Approximate values: calculated results with some random noise added.

Within the approximate HSE06 hybrid DFT approximation, the (−/2−) level relative to the valence band maximum for C on N's site next to Cd on Ga's site in wurtzite GaN (P63mc) takes the value 2.1 eV.
The approximate HSE06+SOC data give the conduction band offset ΔE$_{c}$ (positive if lower in the first layer) for the In$_{0.3125}$Al$_{0.6875}$As$_{0.875}$P$_{0.125}$/Zn$_{0.1875}$Mg$_{0.8125}$Se heterojunction, pseudomorphic on MgS$_{0.5}$Se$_{0.5}$(110) (remark: this method failed a lab check: barrier for electrons) as 0.11 eV.
For a system consisting of the Re–vacancy pair moving on the Pt sublattice in fcc platinum, the approximate r2SCAN meta-GGA diffusion activation energy is about 3.57 eV.
In this work, the energy barrier for three-dimensional migration for Ca migration by the interstitial mechanism in AlAs (F-43m, zinc-blende, charge +2) at the approximate r2SCAN meta-GGA level is about 2.03 eV.
The approximate HSE06+SOC result for the valence band offset ΔE$_{v}$ (positive if lower in the second layer) of the Ge/Si$_{0.40625}$Ge$_{0.5}$Sn$_{0.09375}$ heterojunction, pseudomorphic on Ge(001) is 0.1 eV.
Note that the approximate HSE06 hybrid DFT (+/0) level relative to the valence band maximum for a pair made of Ga replacing Si and a Si vacancy (Ga$_\text{Si}$–V$_\text{Si}$) in 4H-silicon carbide (P6$_{3}$mc) (remark: Ga_Si–v_Si(+1) can rearrange into a lower defect; Ga_Si–v_Si(0) can rearrange into a lower defect; Ga_Si–v_Si can rearrange into a lower defect; at or just beyond a band edge in HSE06) is 0.22 eV.
[approximate HSE06 hybrid DFT] The metastable (0/−) level's depth below the conduction band minimum for a pair made of B replacing Si and a Si-on-N antisite defect (B$_\text{Si}$–Si$_\text{N}$) in beta-silicon nitride (remark: B_Si–Si_N(0) can rearrange into a lower defect; B_Si–Si_N can rearrange into a lower defect) is 1.66 eV.
Going by approximate r2SCAN+rVV10 with HSE06 band edges, the conduction band offset ΔE$_{c}$ (positive if lower in the bottom layer) for monolayer PdS$_{2}$ stacked on monolayer PtS$_{2}$ should be about -0.05 eV.
Entry for H interstitial migration in bixbyite scandia (q = +1): approximate HSE06 hybrid DFT energy barrier for three-dimensional migration = 0.8 eV.
Q: What is the approximate r2SCAN meta-GGA activation barrier for 3D migration (upper bound) for the Y–vacancy pair moving on the Zr sublattice in monoclinic zirconium dioxide (q = -5) (remark: The guest and the vacancy have formal charges of one sign, so they may repel, and be kept together only by the definition)? A: about 4.1 eV.
For the energy at the Ge site in bulk Si$_{0.75}$Ge$_{0.25}$ relative to the main interface site for As in place of Ge or Si at the interface of Si on Si0.75Ge0.25(001) (1.66×10¹⁴ per cm²) (remark: the alloy is an ordered stand-in), the approximate HSE06 hybrid DFT value is 0.0 eV.
Modelling the In$_{0.25}$Ga$_{0.75}$N/In$_{0.375}$Al$_{0.625}$N heterojunction, pseudomorphic on ZnO(0001) with approximate HSE06+SOC, one finds that the conduction band offset ΔE$_{c}$ (positive if lower in the first layer) is 0.39 eV.
Density functional theory with approximate HSE06 hybrid DFT puts the binding energy E$_{b}$ for neutral pair from neutral constituents (energy cost of separating the pair) for a pair made of a Hf vacancy and interstitial Li (V$_\text{Hf}$–Li$_\text{i}$) in m-hafnia (remark: the host may rearrange around v_Hf–Li_i(0); the host may rearrange around v_Hf(0)) at 6.22 eV.
The approximate r2SCAN meta-GGA prediction for the metastable (−/2−) level relative to the valence band maximum of a vacancy of O next to a vacancy of Ti in rutile TiO2 (P42/mnm) (remark: sensitive to the host's soft mode) is -0.50 eV.
The approximate HSE06 hybrid DFT number for the binding energy E$_{b}$ for neutral pair from neutral constituents (energy cost of separating the pair) of Be on B's site next to a vacancy of N in BN (F-43m) (remark: v_N can rearrange into a lower defect) is 5.86 eV.
If approximate r2SCAN meta-GGA is used for Be on Si's site next to F on C's site in 4H-SiC (P63mc), the resulting metastable (0/−) level relative to the valence band maximum is about 1.61 eV.
